Zr6InFeRu5Pt (Cmcm) was studied in ML-r2SCAN, where its ω_p equals 2.88 eV.